Properties predicted by machine learning for real and hypothetical materials:

ML-r2SCAN + spin-orbit coupling run on Cd3Cu6Sn3Te8S4 (P21/c, no. 14) finished: valence spin splitting coefficient α = 0.0122 eV Å
ML-r2SCAN + spin-orbit coupling run on HgZnN2O7 (C2, no. 5) finished: valence spin splitting coefficient α = 0.1045 eV Å
ML-r2SCAN + spin-orbit coupling run on CaMg3Zn12Se16 (I-4m2, no. 119) finished: valence spin splitting coefficient α = 0.0755 eV Å
ML-r2SCAN + spin-orbit coupling run on Ba2Ta4Tl3HO14 (C2/m) finished: valence spin splitting coefficient α = 0.0000 eV Å
ML-r2SCAN + spin-orbit coupling run on Ti2Au2P2S6 (C2/m) finished: valence spin splitting coefficient α = 0.0000 eV Å
ML-r2SCAN + spin-orbit coupling run on Ba8As3PBr4 (R-3m, no. 166) finished: valence spin splitting coefficient α = 0.0000 eV Å
ML-r2SCAN + spin-orbit coupling run on Rb4Ba2Pa4Se7S7 (P21) finished: valence spin splitting coefficient α = 0.0725 eV Å
ML-r2SCAN + spin-orbit coupling run on CsTl(SeO4)2 (R-3, no. 148) finished: valence spin splitting coefficient α = 0.0000 eV Å